Estimated by a model fitted to DFT

We ran surrogate HSE06 on an extra, interstitial K atom beside a Zr atom occupying an Al site in α-Al2O3 and found that its neutral-state association energy is 1.88 eV. We ran surrogate HSE06 on the In-on-Ti substitution adjacent to the Zr-on-Sr substitution in antiferrodistortive SrTiO3 and found that its complex binding energy, In_Ti(-1) + Zr_Sr(+1) → In_Ti–Zr_Sr(0) is 0.05 eV. We ran surrogate HSE06 on the first-neighbour pair formed by Hf at a site normally held by Zn and Mg on the Zn sublattice in InGaZnO4 (P2/m) (an ordered alloy) and found that its neutral-state association energy is 0.08 eV. We ran ML-HSE06 on La on Ga's site next to interstitial N in wurtzite GaN (P63mc) and found that its binding energy for E_F pinned at the conduction band's bottom is 0.38 eV.